Approximate values from a learned model for materials that may not exist

crystal & space group & case & method & remark & result \\
\hline
hexagonal PtSb(10$\bar{1}$0) deposited on cubic lanthanum hafnate (110) & - & - & ML-r2SCAN+rVV10 & this method failed a lab check & ideal work of separation 0.5 J m-2 \\
Zr$_{2}$AuAl$_{3}$ & R$\bar{3}$m, no. 166 & - & ML-r²SCAN & - & predicted energy band gap 0.0 eV \\
amorphous aluminum lanthanum strontium hafnium oxide (Al$_{0.42}$La$_{0.3}$Sr$_{0.2}$Hf$_{0.08}$O$_{1.44}$) & - & - & ML-r²SCAN & a learned potential made the glass & static relative permittivity ε$_{r}$ 15 \\
amorphous lead zirconium tantalum oxide (Pb$_{0.47}$Zr$_{0.4}$Ta$_{0.13}$O$_{1.595}$) & - & - & ML-r2SCAN with HSE06's shift & a learned potential made the glass; this method failed a lab check & predicted band gap energy by the Tauc method 3.4 eV \\
PrGdTl$_{2}$O$_{4}$ (11$\bar{2}$0) surface & P$\bar{3}$m1, no. 164 & - & ML-r²SCAN & - & surface energy γ 0.6 J m-2 \\
Ag2SO3 & P21/c & (001) surface & ML-r²SCAN & - & surface energy γ 0.3 J m-2 \\
Ta(110) on GeO2(100) (rutile structure) & - & - & ML-r2SCAN+rVV10 with HSE06 band edges & - & E$_{c}$ − E$_{F}$ at the interface 0.1 eV \\
K$_{2}$AcP$_{3}$ & C2/m, no. 12 & - & ML-r2SCAN+rVV10 & - & effective mass of electrons 0.8 m₀ \\
Rb$_{4}$Sr$_{2}$ZrNbO$_{7}$N & P1, no. 1 & - & ML-DD-RSH-CAM with spin-orbit coupling & - & predicted energy band gap 5.7 eV \\
AgLaSe$_{2}$ & R3m, no. 160 & - & ML-r2SCAN and PBEsol+U & - & high-frequency dielectric constant 7.9 \\
Sr$_{4}$Bi$_{2}$S (001) surface & I4/mmm, no. 139 & - & ML-r2SCAN+rVV10 & - & ionization potential 3.5 eV \\
ReOsZnAl$_{2}$Si & C2, no. 5 & - & ML-HSEsol & - & predicted energy band gap 0.8 eV \\
YSiSb$_{3}$Pb$_{4}$O$_{15}$ & Cm, no. 8 & - & ML-HSE06 & - & predicted energy band gap 3.0 eV \\
AgCoS2 & Pca21 & - & ML-r2SCAN+rVV10 & - & bulk modulus 83 GPa \\
Na$_{2}$PTe$_{2}$S (11$\bar{1}$) surface & C2/m, no. 12 & - & ML-r2SCAN+rVV10 & - & ionization potential 4.9 eV \\
cubic cobalt monosilicide (100)/orthorhombic barium magnesium fluoride (010) & - & - & ML-r2SCAN+rVV10 with HSE06 band edges & this method failed a lab check & E$_{c}$ − E$_{F}$ at the interface 2.9 eV \\
amorphous Te-Ge-Ga (14 at.% Ge and 3 at.% Ga, balance Te) & - & - & ML-r2SCAN+rVV10 & a learned potential made the glass & mass density ρ$_{m}$ 5.5 g/cm^3 \\
Ti$_{4}$SiB$_{7}$ & P$\bar{3}$m1, no. 164 & - & ML-r²SCAN & - & predicted energy band gap 0.0 eV \\
Sr$_{2}$GeP$_{2}$ & P2$_{1}$/c, no. 14 & - & ML-r²SCAN & - & effective mass of electrons 0.6 m₀ \\
Rb$_{4}$NaMo$_{2}$F$_{12}$ & P321, no. 150 & - & ML-r2SCAN+U & - & formation energy -3.0 eV/atom \\
Rh$_{4}$ZnAl$_{3}$ (103) surface & I4/mmm, no. 139 & - & ML-r²SCAN & - & WF 4.5 eV \\
Tl3MnBr5 & I4/mcm & - & ML-r2SCAN+U+rVV10 & - & hole effective mass 1.3 m₀ \\
Ba2MgMoO6 & Fm-3m & Cl on O's site, in the growth that favours it most & ML-r2SCAN with HSE06 band edges & further charges may be stable & defect formation enthalpy with the Fermi energy at midgap 1.0 eV \\
Ti$_{4}$Pd$_{3}$ & P6$_{3}$/m, no. 176 & - & ML-r2SCAN+rVV10 & - & predicted energy band gap 0.0 eV \\
amorphous AlSiHfON (17.3 at.% Al, 13.5 at.% Si, 7.7 at.% Hf, 48 at.% O and 13.5 at.% N) & - & - & ML-r2SCAN+rVV10 & a learned potential made the glass & mass density ρ$_{m}$ 4.5 g/cm^3 \\
cubic tetrairon nitride (100)/pyroxene-type BiGaO$_{3}$(100), fit 3 & - & - & ML-r2SCAN+rVV10 with HSE06 band edges & this method failed a lab check & E$_{c}$ − E$_{F}$ at the interface 0.6 eV \\
Ca$_{3}$CeGa$_{9}$Ag$_{4}$Sb$_{3}$ & R$\bar{3}$m, no. 166 & - & ML-r²SCAN & - & bulk modulus 59 GPa \\
Ba$_{0.5}$Sr$_{0.5}$Sn$_{0.5}$Ti$_{0.5}$O$_{3}$/PbZr$_{0.75}$Hf$_{0.25}$O$_{3}$, coherently strained to (001)-oriented LaInO$_{3}$ & - & - & an ML model of a dielectric-dependent hybrid with spin–orbit coupling & this method failed a lab check & hole barrier from Ba$_{0.5}$Sr$_{0.5}$Sn$_{0.5}$Ti$_{0.5}$O$_{3}$ into PbZr$_{0.75}$Hf$_{0.25}$O$_{3}$ -1.0 eV \\
Si$_{0.96875}$Ge$_{0.03125}$/ZnS$_{0.375}$Se$_{0.625}$, coherently strained to (110)-oriented Ge & - & - & ML-HSE06 with spin–orbit coupling & this method failed a lab check & hole barrier from Si$_{0.96875}$Ge$_{0.03125}$ into ZnS$_{0.375}$Se$_{0.625}$ 1.1 eV \\
amorphous Si92Y8 oxynitride with 17% N & - & - & ML-HSE06 & a learned potential made the glass & predicted E$_{g}$ including tail states 4.9 eV \\
Cs7Mg3Br13 & Cm & - & ML-r2SCAN+rVV10 & - & effective mass of electrons 0.4 m₀ \\
α-W(100)/trigonal BaMg$_{2}$Bi$_{2}$(0001) & - & - & ML-r2SCAN+rVV10 with HSE06 band edges & this method failed a lab check & E$_{c}$ − E$_{F}$ at the interface 0.1 eV \\